Estimates from a network trained on simulations for possibly hypothetical materials.

We ran ML-r2SCAN meta-GGA on Ga3Mg on amorphous SiO2 (remark: a learned potential made the glass) and found that its work of separation with slabs frozen at the interface geometry is 0.9 J/m^2.
We ran ML-r2SCAN meta-GGA on crystalline RhYN2 on amorphous Al2O3 with 4.5 O/nm² between them (remark: a learned potential made the glass) and found that its work of separation with slabs frozen at the interface geometry is 3.2 J/m^2.
We ran ML-r2SCAN meta-GGA on crystalline Ir3Lu on amorphous ZrO2 with 7 O/nm² between them (remark: a learned potential made the glass) and found that its work of separation with slabs frozen at the interface geometry is 3.9 J/m^2.
When a Mo3Y/a-Al2O3 stack is calculated with ML-r2SCAN meta-GGA (remark: a learned potential made the glass), the work of separation with slabs frozen at the interface geometry is 2.9 J/m^2.
When a crystalline WAlC2/a-HfO2 stack, with 7 interfacial O atoms per nm² is calculated with ML-r2SCAN meta-GGA (remark: a learned potential made the glass), the work of separation with slabs frozen at the interface geometry is 3.1 J/m^2.
We ran ML-r2SCAN meta-GGA on a Co3Ti/a-HfSiO4 stack (remark: a learned potential made the glass) and found that its work of separation with slabs frozen at the interface geometry is 1.8 J/m^2.
We ran ML-r2SCAN meta-GGA on Sc3Tl on amorphous Al2O3 (remark: a learned potential made the glass) and found that its work of separation with slabs frozen at the interface geometry is 3.2 J/m^2.
We ran ML-r2SCAN meta-GGA on a crystalline Ni3W/a-HfO2 stack (remark: a learned potential made the glass) and found that its work of separation with slabs frozen at the interface geometry is 2.4 J/m^2.
We ran ML-r2SCAN meta-GGA on crystalline Hf3ZrC4 on amorphous SiO2 (remark: a learned potential made the glass) and found that its work of separation with slabs frozen at the interface geometry is 1.0 J/m^2.
When a crystalline PtNbC2/a-Al2O3 stack is calculated with ML-r2SCAN meta-GGA (remark: a learned potential made the glass), the work of separation with slabs frozen at the interface geometry is 1.1 J/m^2.
We ran ML-r2SCAN meta-GGA on a crystalline AgRe/a-ZrO2 stack, with 2 interfacial O atoms per nm² (remark: a learned potential made the glass) and found that its work of separation with slabs frozen at the interface geometry is 1.9 J/m^2.
When a CoRe/a-Al2O3 stack is calculated with ML-r2SCAN meta-GGA (remark: a learned potential made the glass), the work of separation with slabs frozen at the interface geometry is 1.9 J/m^2.
We ran ML-r2SCAN meta-GGA on an Al3Ir/a-ZrO2 stack (remark: a learned potential made the glass) and found that its work of separation with slabs frozen at the interface geometry is 2.3 J/m^2.
When Ta3Ti on amorphous SiO2 is calculated with ML-r2SCAN meta-GGA (remark: a learned potential made the glass), the work of separation with slabs frozen at the interface geometry is 2.9 J/m^2.
We ran ML-r2SCAN meta-GGA on an IrV/a-HfSiO4 stack, with 7 interfacial O atoms per nm² (remark: a learned potential made the glass) and found that its work of separation with slabs frozen at the interface geometry is 1.7 J/m^2.
We ran ML-r2SCAN meta-GGA on a crystalline Nb3Ru/a-Al2O3 stack (remark: a learned potential made the glass) and found that its work of separation with slabs frozen at the interface geometry is 2.9 J/m^2.
When ScZr on amorphous HfO2 is calculated with ML-r2SCAN meta-GGA (remark: a learned potential made the glass), the work of separation with slabs frozen at the interface geometry is 4.0 J/m^2.
When a WNi/a-HfO2 stack is calculated with ML-r2SCAN meta-GGA (remark: a learned potential made the glass), the work of separation with slabs frozen at the interface geometry is 2.4 J/m^2.
When an Ir3Lu/a-SiO2 stack is calculated with ML-r2SCAN meta-GGA (remark: a learned potential made the glass), the work of separation with slabs frozen at the interface geometry is 1.6 J/m^2.
We ran ML-r2SCAN meta-GGA on a crystalline RuAlN2/a-Al2O3 stack, with 2 interfacial O atoms per nm² (remark: a learned potential made the glass) and found that its work of separation with slabs frozen at the interface geometry is 3.0 J/m^2.
When Nb3Ti on amorphous Al2O3 is calculated with ML-r2SCAN meta-GGA (remark: a learned potential made the glass), the work of separation with slabs frozen at the interface geometry is 3.2 J/m^2.
When AgNb on amorphous HfO2 with 7 O/nm² between them is calculated with ML-r2SCAN meta-GGA (remark: a learned potential made the glass), the work of separation with slabs frozen at the interface geometry is 2.8 J/m^2.
When ReTi on amorphous Al2O3 is calculated with ML-r2SCAN meta-GGA (remark: a learned potential made the glass), the work of separation with slabs frozen at the interface geometry is 3.3 J/m^2.
We ran ML-r2SCAN meta-GGA on a Sb3Ba/a-HfO2 stack (remark: a learned potential made the glass) and found that its work of separation with slabs frozen at the interface geometry is 1.3 J/m^2.
When a crystalline Ti3ScN4/a-HfO2 stack is calculated with ML-r2SCAN meta-GGA (remark: a learned potential made the glass), the work of separation with slabs frozen at the interface geometry is 1.8 J/m^2.
When CoTi on amorphous SiO2 is calculated with ML-r2SCAN meta-GGA (remark: a learned potential made the glass), the work of separation with slabs frozen at the interface geometry is 2.3 J/m^2.
We ran ML-r2SCAN meta-GGA on a Nb3Sb/a-Al2O3 stack (remark: a learned potential made the glass) and found that its work of separation with slabs frozen at the interface geometry is 0.8 J/m^2.
When a crystalline TaAlN2/a-HfO2 stack, with 2 interfacial O atoms per nm² is calculated with ML-r2SCAN meta-GGA (remark: a learned potential made the glass), the work of separation with slabs frozen at the interface geometry is 3.4 J/m^2.
When crystalline NbAlC2 on amorphous HfO2 is calculated with ML-r2SCAN meta-GGA (remark: a learned potential made the glass), the work of separation with slabs frozen at the interface geometry is 2.7 J/m^2.
When a crystalline Zr3BeN4/a-ZrO2 stack, with 7 interfacial O atoms per nm² is calculated with ML-r2SCAN meta-GGA (remark: a learned potential made the glass), the work of separation with slabs frozen at the interface geometry is 4.7 J/m^2.
We ran ML-r2SCAN meta-GGA on largely disordered CrZr on amorphous Al2O3 (remark: a learned potential made the glass) and found that its work of separation with slabs frozen at the interface geometry is 4.0 J/m^2.
When a Ga3Pt/a-ZrO2 stack, with 7 interfacial O atoms per nm² is calculated with ML-r2SCAN meta-GGA (remark: a learned potential made the glass), the work of separation with slabs frozen at the interface geometry is 3.1 J/m^2.